Machine-learning estimates, not calculations

## AlN, Na$_\text{Al}$-N$_\text{i}$ associate
ML-HSE06 results
E$_{bind}$ ((Na$_\text{Al}$–N$_\text{i}$)$^{•••}$ formed from Na$_\text{Al}^{•}$ + N$_\text{i}^{••}$, positive = bound): 2.17 eV

## HfZrO$_4$ [Pc, #7], La$_\text{Zr}$-Zn$_\text{Zr}$ associate, an ordered alloy
estimated HSE06 results
E$_{bind}$ (Fermi energy at mid-gap, positive = bound): -0.03 eV

## 2H-MoS2 [P63/mmc], I on S's site next to Sn on Mo's site
surrogate HSE06 results
E$_{bind}$ (Fermi energy at mid-gap, positive = bound): 1.01 eV

## GaSb, Ti$_\text{i}$ migration, +2 charge state
estimated r²SCAN results
migration barrier: 1.26 eV

## Si, Cu$_\text{i}$-O$_\text{i}$ associate
ML-predicted HSE06 results
remark: shallow levels aren't counted
(+/0) charge transition level below the CBM: 0.07 eV

## MgO, vacancy-mediated iron diffusion on the magnesium sublattice, -2 charge state
estimated r²SCAN results
migration barrier: 2.09 eV

## GaN, Y$_\text{Ga}$-N$_\text{i}$ associate
estimated HSE06 results
remark: shallow levels aren't counted
(0/−) charge transition level above the VBM: 2.41 eV

## GaAs, Fe$_\text{Ga}$-Nb$_\text{Ga}$ associate
surrogate HSE06 results
E$_{bind}$ (Fermi energy at mid-gap, positive = bound): 0.41 eV

## hexagonal La$_2$O$_3$, Ga$_\text{O}$-Zn$_\text{La}$ associate
ML-estimated HSE06 results
remark: shallow levels aren't counted
(6+/4+) charge transition level above the VBM: 0.3 eV

## m-HfO$_2$, As$_\text{Hf}$-La$_\text{Hf}$ associate
ML-estimated HSE06 results
E$_{bind}$ (neutral defects, positive = bound): 3.53 eV

## AlAs, Si$_\text{Al}$-Zr$_\text{Al}$ associate
estimated HSE06 results
remark: shallow levels aren't counted
(2+/+) charge transition level above the VBM: 1.43 eV

## ZnO, Sn$_\text{Zn}$-Sr$_\text{Zn}$ associate
estimated HSE06 results
remark: shallow levels aren't counted
(2+/+) charge transition level above the VBM: 2.4 eV

## InP, Ga$_\text{P}$-N$_\text{P}$ associate
ML-predicted HSE06 results
remark: shallow levels aren't counted
(4+/2+) charge transition level above the VBM: 0.03 eV

## Si$_2$N$_2$O [Cmc2$_1$, #36], Ge$_\text{Si}$-Be$_\text{i}$ associate
surrogate HSE06 results
E$_{bind}$ (Fermi energy at the conduction band edge, positive = bound): 0.65 eV

## InGaZnO$_4$ [P2/m, #10], Na$_\text{i}$-O$_\text{i}$ associate, an ordered alloy
surrogate HSE06 results
E$_{bind}$ (Fermi energy at mid-gap, positive = bound): 0.17 eV

## cubic Y2O3 [Ia-3], Ge on Y's site next to Mn on Y's site
ML-predicted HSE06 results
remark: shallow levels aren't counted
(2+/+) charge transition level above the VBM: 1.55 eV